Estimates, from a fitted model

For each compound: ML-estimated enthalpy of formation ΔH_f [eV/at.]; ML-estimated thermal expansion coefficient [10⁻⁶/K]; ML-estimated Debye θ [K]
SiP3, -0.18 9.7 445
Na3TaO4, -2.6 22.6 415
DyGa3B4O12, -2.7 6.8 587
PdCl3, -0.55 26.7 185
Zn2CrPbSe2O10, -1.4 11.1 316
CeSSe, -2.0 14.1 277
LuSn2, -0.57 14.9 231
S0.29Se0.71 (space group P1, No. 1), 0.00 30.0 153
Ge2Pd, -0.34 14.5 257
Cd3FeO4, -1.4 12.0 352
Fe0.85Cd0.15N0.91, -0.10 8.5 448
Eu5Ge3 (space group P6_3/mcm, No. 193), -0.8 18.0 203
CsC, -0.02 26.8 123
NI, 0.57 43.2 120
K2MgBr4, -2.0 33.7 183
Ag2.8Ge0.2, 0.02 20.6 209
RuBr2O, -0.68 25.6 189
K8I2O11, -1.4 29.4 308
HfSc, -0.11 8.3 253
Sr5S3O14, -2.7 17.8 375
YSi3, -0.43 13.1 468
V7Rh, -0.20 8.6 426
InO, -1.6 8.9 274
Cd2N, 0.27 17.7 233
Al2SnO4F2, -3.1 6.7 649
Br2O5 (space group P2_1/c, No. 14), 0.03 43.7 220
Bi3Cl3Cu4O11Se2, -1.1 14.0 254
Ti5Hg3, -0.16 13.5 268
Be4SeO7, -2.3 8.6 715
Mn2Ni6Ge3O16, -1.7 9.1 571
MoPdO4, -1.5 11.0 271
Ge3Sb2, -0.02 13.7 250